Rough figures, taken from calculations and perturbed at random.

Approximate r2SCAN predicts the interfacial segregation energy relative to bulk In0.5Al0.5P for Sc substituting for Al, Ga or In at the In0.5Al0.5P/In0.5Ga0.5P(001) interface (1.55×10¹⁴ atoms/cm²) to be about -0.1 eV.
The approximate r2SCAN functional places the migration barrier for 3D diffusion for diffusion of Co-site vanadium via Co vacancies in hcp Co (No. 194) at 0.8 eV.
The approximate HSE06 data give the pair binding energy for neutral defects (energy cost of separating the pair) for B on Si's site next to N on C's site in 4H-SiC (P63mc) as 4.2 eV.
The approximate HSE06 + spin-orbit coupling number for the VBO (InP relative to In0.9375Ga0.0625As0.8125P0.1875) of the InP/In0.9375Ga0.0625As0.8125P0.1875 heterojunction grown on InP(001) is about -0.65 eV.
What does approximate r2SCAN (VASP, relaxed) give for the segregation energy relative to the bulk of a substitutional arsenic impurity at the a-Ti0.50(Si,Ge)0.50-on-Si0.5Ge0.5 contact (sample 2, atomic plane 4, Si site 2, first shell of 3 Ge and 1 Si)? -0.7 eV.
For the CBO (AlN relative to In0.0625Al0.125Ga0.8125N) of the In0.0625Al0.125Ga0.8125N/AlN heterojunction grown on GaN(0001), approximate HSE06 + spin-orbit coupling yields about 1.42 eV.
In the approximate r2SCAN description of V_C-H_i in cubic diamond (C), the (-1/0) acceptor level above the valence band is 1.81 eV.
For the Al2O3/largely disordered Mg interface, with 4.5 interfacial O atoms per nm² (remark: a learned potential made the glass), we find the approximate r2SCAN unrelaxed W_sep to be 2.85 J/m².
Note that the approximate HSE06 pair binding energy for neutral defects (energy cost of separating the pair) for Cl_O-La_Zr in monoclinic ZrO2 (No. 14) is 5.0 eV.
Within the approximate r2SCAN approximation, the (0/+2) transition level above the valence band for Hf_Al-H_i in alpha-Al2O3 (No. 167) takes the value 3.11 eV.
Using approximate HSE06, we find that the E(impurity at interface) − E(impurity in bulk Ge) for B_Ge or B_Si at the Ge/Si(111) interface (1.95×10¹⁴ atoms/cm²) is about 0.14 eV.
With the approximate r2SCAN functional, the migration barrier for 3D diffusion for W_i migration in 3C-SiC (No. 216, q=+1, unpaired electrons: 1) works out to about 1.54 eV.
The value we adopt for the approximate r2SCAN+rVV10 interfacial work of separation of TiSi2(010) (Fddd) on top of hexagonal CdSe(10-10) (remark: this method failed a lab check: work of separation) is about 0.99 J/m².
Result for Al_Sc-F_O in cubic Sc2O3 (No. 206), approximate HSE06 level, pair binding energy for neutral defects (energy cost of separating the pair): 0.1 eV.
